{"compound": "BaSr3S4", "space_group": "Pm-3m", "method": "ML-DFT-HSE06", "index of refraction": 2.1}
{"compound": "TiZrTa2N2", "space_group": "P63/mmc", "method": "ML-DFT-r2SCAN", "CIE L*": 78}
{"compound": "KCaAsO4", "space_group": "Pnma", "method": "ML-r2SCAN+rVV10", "Young's modulus E [GPa]": 80}
{"compound": "Pd2Au8In", "space_group": "C2/m", "method": "ML-DFT-r2SCAN", "spectral reflectance R(λ) at 650 nm [%]": 65}